# Properties predicted by machine learning

Na7Tl2Ga7Si16O47 (P1), at 300 K
functional: ML-r2SCAN
lattice thermal conductivity κ_pure of isotopically pure material: 1.38 W/m-K